Surrogate-model predictions for materials that may not exist (not first-principles results):

With ML-r²SCAN shifted to the HSE06 gap, we obtain for monoclinic VInHgS4 (C2/m) a refractive index along the c axis at 589 nm of 3.1. Calculations on CaZr2O5 (C2/c) with ML-r²SCAN shifted to the HSE06 gap yield a refractive index along the c axis at 589 nm of 2.0. Calculations on rhombohedral ZrSc3Ag3S8 (R-3m) with ML-r²SCAN shifted to the HSE06 gap yield a refractive index along the c axis at 589 nm of 2.9. With ML-r²SCAN+rVV10 shifted to the HSE06 gap, we obtain for trigonal HgBaSe2 (P3m1) a refractive index along the c axis at 589 nm of 2.9. With ML-r²SCAN+rVV10 shifted to the HSE06 gap, we obtain for trigonal AcLi2CsSb2 (P-3m1) a refractive index along the c axis at 589 nm of 3.6. Calculations on monoclinic BeCaI4 (P21/c) with ML-r²SCAN+rVV10 shifted to the HSE06 gap yield a refractive index along the c axis at 589 nm of 2.0. Calculations on orthorhombic YbRa3Cl6F2 (Pbca) with ML-r²SCAN shifted to the HSE06 gap + spin-orbit coupling yield a refractive index along the c axis at 589 nm of 1.8. With ML-r²SCAN shifted to the HSE06 gap, we obtain for tetragonal CuY2O4 (P4/ncc) a refractive index along the c axis at 589 nm of 2.0. Calculations on tetragonal yttrium oxysulfate (I-42m) with ML-r²SCAN shifted to the HSE06 gap yield a refractive index along the c axis at 589 nm of 1.8. With ML-r²SCAN shifted to the HSE06 gap, we obtain for hexagonal CrSr6N5 (P63/mcm) a refractive index along the c axis at 589 nm of 2.6. Calculations on K2RbSn6AsI8Br10 (R3) with ML-r²SCAN+rVV10 shifted to the HSE06 gap yield a refractive index along the c axis at 589 nm of 2.6. Calculations on rhombohedral P6As (R-3m) with ML-r²SCAN shifted to the HSE06 gap yield a refractive index along the c axis at 589 nm of 3.6.